Note: every value here is a machine-learned estimate of the named method's result; none was calculated or measured. Some random noise has been added.

Applied to a pair of adjacent defects in zinc-blende InP comprising Si substituting for P and Si occupying one P site, ML-estimated HSE06 gives the neutral-pair binding energy as about -0.06 eV.
System: the Sb(0001)-on-LaOBr(001) (matlockite structure) interface carrying H at 12.4 atoms per nm² (remark: not checked against measurements); functional: ML-estimated r2SCAN; work of separation (relaxed separated slabs minus the joined interface, per unit area, with the impurity on its preferred side): 0.2 J/m².
Our ML-estimated HSE06 estimate of the pairing energy (isolated neutral defects minus neutral pair, positive if bound) for Bi on the Si sublattice paired with the Pt interstitial at nearest-neighbour distance in SiGe (F-43m) is 0.38 eV.
Within the ML-estimated r2SCAN approximation, the interfacial work of separation for the Au(111)/V-ended cubic perovskite-type SrVO3(001) junction incorporating a sheet density of 1.4e15 S atoms per cm² (remark: not checked against measurements) takes the value 0.3 J/m².
[ML-estimated HSE06] The defect-pair binding energy (all species neutral, positive for attraction) for Zn at a site normally held by Sn and the Zr interstitial side by side in litharge-type SnO is 1.2 eV.
Question: For one S atom in place of a host O atom and one C atom in place of a host O atom on neighbouring sites in polar orthorhombic HfO2, what is the neutral-state binding energy in ML-estimated HSE06? Answer: 1.3 eV.
System: a film of Ir(111) on baddeleyite-type ZrO2(-111) with S at a dose of 9.0e14 cm^-2 at the interface (remark: not checked against measurements); functional: ML-estimated r2SCAN; relaxed film-substrate work of separation: 0.2 J/m2.
The ML-estimated HSE06 defect-pair binding energy for the P monovacancy next to Pd at a site normally held by In in InP (F-43m) (remark: all defects neutral) is 1.1 eV.
